Machine-learning estimates for known or invented materials (not calculations).

[ML-r²SCAN+rVV10] GaAl2N3 (Cmc21, no. 36), Ga–N antisite pair, charge: 0: energy to exchange two nearby atoms = 12.07 eV
[ML-r2SCAN meta-GGA] Y3Mg7Ru (P63/mmc, no. 194), Mg–Y antisite pair, charge: 0: energy to exchange two nearby atoms = 0.80 eV
[ML-r²SCAN+rVV10] Li3CeBi2 (P-3m1, no. 164), Li–Ce antisite pair, charge: 0: energy to exchange two nearby atoms = 1.79 eV
[ML-r2SCAN meta-GGA] La3Ti2In2Ga6Pt11 (P-31m, no. 162), Ga–Pt antisite pair, charge: 0: energy to exchange two nearby atoms = 0.95 eV